Properties predicted by machine learning for possibly hypothetical materials (not simulated directly).

ML-r2SCAN+rVV10 run on As(0001) contact to monolayer PtS2 finished: unrelaxed work of separation = 0.28 J/m²
ML-r2SCAN+rVV10 run on MoSi2(110) contact to monolayer SnS2 finished: unrelaxed work of separation = 2.64 J/m²
ML-r2SCAN+rVV10 run on ZrN(100) contact to monolayer Sb2Te3 finished: unrelaxed work of separation = 1.27 J/m²
ML-r2SCAN+rVV10 run on Ni(100) contact to monolayer TiS3 finished: unrelaxed work of separation = 3.44 J/m²
ML-r2SCAN+rVV10 run on Pb(110) contact to monolayer BiOCl finished: unrelaxed work of separation = 0.28 J/m²
ML-r2SCAN+rVV10 run on As(0001) contact to monolayer InSe finished: unrelaxed work of separation = 0.23 J/m²
ML-r2SCAN+rVV10 run on Sb(01-12) contact to monolayer BiOI finished: unrelaxed work of separation = 0.27 J/m²
ML-r2SCAN+rVV10 run on monolayer BiOBr on ZrC(100) finished: unrelaxed work of separation = 0.38 J/m²
ML-r2SCAN+rVV10 run on Tl(10-10) contact to monolayer ZrS2 finished: unrelaxed work of separation = 0.56 J/m²
ML-r2SCAN+rVV10 run on TiSe2 contact to monolayer MoS2 finished: unrelaxed work of separation = 0.28 J/m²
ML-r2SCAN+rVV10 run on monolayer SnSe on Au(100) finished: unrelaxed work of separation = 1.02 J/m²
ML-r2SCAN+rVV10 run on monolayer MoSi2N4 on Ir(110) finished: unrelaxed work of separation = 0.77 J/m²
ML-r2SCAN+rVV10 run on AuAl2(111) contact to monolayer PtTe2 finished: unrelaxed work of separation = 0.92 J/m²
ML-r2SCAN+rVV10 run on Au(110) contact to monolayer WSSe (S side down) finished: unrelaxed work of separation = 0.76 J/m²
ML-r2SCAN+rVV10 run on monolayer arsenene on Mo(111) finished: unrelaxed work of separation = 4.41 J/m²
ML-r2SCAN+rVV10 run on monolayer BiOBr on Cu(110) finished: unrelaxed work of separation = 0.55 J/m²
ML-r2SCAN+rVV10 run on TiC(100) contact to monolayer GaTe finished: unrelaxed work of separation = 0.36 J/m²
ML-r2SCAN+rVV10 run on TiN(100) contact to monolayer α-In2Se3 (octahedral In down) finished: unrelaxed work of separation = 1.04 J/m²
ML-r2SCAN+rVV10 run on monolayer MoS2 on AuIn2(111) finished: unrelaxed work of separation = 0.47 J/m²
ML-r2SCAN+rVV10 run on Bi(0001) contact to monolayer α-In2Se3 (tetrahedral In down) finished: unrelaxed work of separation = 0.24 J/m²
ML-r2SCAN+rVV10 run on monolayer WSe2 on Ni(111) finished: unrelaxed work of separation = 1.07 J/m²
ML-r2SCAN+rVV10 run on Cu3Au(111) contact to monolayer MoSSe (S side down) finished: unrelaxed work of separation = 0.85 J/m²
ML-r2SCAN+rVV10 run on monolayer ZrNCl on Ag(100) finished: unrelaxed work of separation = 0.44 J/m²
ML-r2SCAN+rVV10 run on monolayer GeSe on Ti(0001) finished: unrelaxed work of separation = 5.00 J/m²